Learned estimates of DFT results for known or invented materials

ML-r2SCAN meta-GGA run on amorphous Ge0.66Sr0.34OxNy (N/(N+O) = 0.37) (remark: a learned potential made the glass) finished: formation energy = -1.83 eV/atom
ML-r2SCAN meta-GGA run on amorphous Si0.92Ge0.08O2 (remark: a learned potential made the glass) finished: formation energy = -2.86 eV/atom
ML-r²SCAN+D3 run on amorphous Ge34S57Sb9 (remark: a learned potential made the glass) finished: formation energy = -0.22 eV/atom
ML-r2SCAN meta-GGA run on amorphous La0.52Si0.48OxNy (N/(N+O) = 0.24) (remark: a learned potential made the glass) finished: formation energy = -2.89 eV/atom